Estimates, from a fitted model

# ML-estimated band gap [eV]; ML-estimated H_V [GPa]; ML-estimated thermal conductivity [W m⁻¹ K⁻¹]
MnHo₂Se₃.₉₄S₀.₀₆: 1.97, 2.40, 1.98
tetragonal Ba₃O₄ (space group No. 135): 3.14, 3.61, 1.32
ScPS₄ (scandium thiophosphate): 2.52, 2.36, 3.30
Na2Zn(SnTe3)2: 1.09, 1.18, 0.63
CuSbPbS₁.₀₁Se₁.₉₉: 0.98, 1.10, 0.52
SrNd₂S₀.₂₅Se₃.₇₅: 2.23, 2.63, 1.21
Y4Zr(SeO)4 (space group C2/m): 1.23, 5.2, 2.08
Mg2SiSe4: 3.02, 2.79, 1.66
Cs2Cd3(Fe4O7)4: 1.85, 7.2, 4.58
monoclinic KTi₂BiS₆ (space group No. 4): 1.19, 1.98, 0.73
Ba₅Ru₂Pb₂O₁₀: 0.78, 5.0, 1.45
CsTl0.75Na0.25GaS3: 2.59, 1.33, 0.51
Lu0.9985Sm0.0015AlO3: 7.99, 13.3, 6.9
CsDyTm2S5: 2.49, 3.14, 1.19
CaZrO₀.₂S₂.₈: 2.23, 3.56, 1.51
Sb₁.₉₉Ni₀.₀₁S₃: 1.69, 0.89, 1.21
CdCrO₂: 1.82, 5.4, 6.2
Sr₂EuReO₆: 1.00, 8.2, 2.46
EuMgPSe₂S₄: 2.07, 2.29, 1.42
Cs3LuZnTe4: 2.44, 1.15, 0.483
Tl₃VS₃.₈₈Se₀.₁₂: 1.69, 0.87, 0.369
CsInTe₂O₆: 3.90, 3.06, 1.19
AlSb₀.₆₂P₀.₃₈: 1.71, 5.2, 16.8
As₀.₆P₀.₄: 0.21, 3.04, 9.1
Na2ZnSi2S6: 3.72, 2.24, 1.39
KZr₂BeF₁₁: 8.49, 3.66, 1.64
Zn₂AsH₇O₈: 4.65, 1.70, 1.42
Zn0.8Mg0.2S (space group P63mc): 3.87, 2.29, 6.0
K0.05Rb0.95BiO2: 2.73, 1.81, 1.11
V₂Pb₄Se₆O₈.₄S₁₂.₆: 1.70, 1.42, 0.93
Sc₂TiS₅: 0.96, 3.40, 2.06
AgCuHgSnSe₄: 0.61, 1.32, 0.96